formula, symmetry, theory, longitudinal sound speed [km/s]
Nb2NiCu3, P4mm, ML-r2SCAN, 5.31
CoMg4Ga3, I4/mmm, ML-r2SCAN, 4.84
NbFeIr2, P4/mmm, ML-r2SCAN, 5.35
Y3Bi5O12, Fmm2, ML-r2SCAN, 4.06
Y2CN, C2/c, ML-r2SCAN, 6.86
Hf2GaGe, P21/m, ML-r2SCAN, 4.66
Y4Sc4Ag2C3N3, P63/mmc, ML-r2SCAN, 6.24
Ba3Ru2Ag2Au4, P-3m1, ML-r2SCAN, 3.03
TaNi2Sn2Pt3, P4/mmm, ML-r2SCAN, 4.18
Zr6Zn5CrPd5, P-1, ML-r2SCAN, 4.73
GdMo5O8, P21/c, ML-r2SCAN+U, 6.17
Sr2PdPt3Ga4, P-4m2, ML-r2SCAN, 3.64
Tl2SiO3, Pnma, ML-r2SCAN, 2.41
Tb6Mo5Ge, Immm, ML-r2SCAN, 4.00
LuRh3Al7, R-3c, ML-r2SCAN, 6.18
Sr4CaBiAs2Pd4, R-3m, ML-r2SCAN+rVV10, 3.77
La2AgGe12Rh4, P-6m2, ML-r2SCAN, 4.68
Y3Mg3Zn2Al, P-62m, ML-r2SCAN, 5.00
CaZrAl2V10Cr2Au2, P-3m1, ML-r2SCAN, 5.13
Y6LuFe3B2Ru4, I4/mmm, ML-r2SCAN, 4.64
Zr4Mo3Zn, Pmmm, ML-r2SCAN, 5.01
V3Ga2Pt12Pb8W3, Pmmm, ML-r2SCAN, 3.35
BaMnRuP2, P4/mmm, ML-r2SCAN, 4.90
Zr23Co4Cu3, Amm2, ML-r2SCAN, 4.66
Nb4Rh5As, P4/mmm, ML-r2SCAN, 5.84
NbFeTiIn, F-43m, ML-r2SCAN, 5.22
Ag5Nb8O24, Pc, ML-r2SCAN, 6.15
Y12NbCu10PtW6, P1, ML-r2SCAN, 4.22
Sr2CdSiSbAu8, C2/m, ML-r2SCAN, 2.96
PdPt5B3, C2/m, ML-r2SCAN, 4.19
Y5CuB4, P4/mmm, ML-r2SCAN, 5.59
BaAg2HfSe4, I222, ML-r2SCAN+rVV10, 2.87